Approximate values from a learned model for real and hypothetical materials

Task: estimate the ML-r2SCAN result for LaZr3F15 in No. 160.
Answer: intensity of the strongest IR band 1752 km/mol

Task: estimate the ML-r2SCAN result for La3Y5Co8Ge2C6 in No. 43.
Answer: small-sphere absorption in water over the 400–700 nm range 17 μm²/μm³

Task: estimate the ML-r2SCAN result for NaTaNb2O8 in Ibam.
Answer: linear pressure coefficient of Eg 11 meV/GPa

Task: estimate the ML-r2SCAN result for SrMn4Er6 in I-42m.
Answer: energy of the lowest plasmon mode 12 eV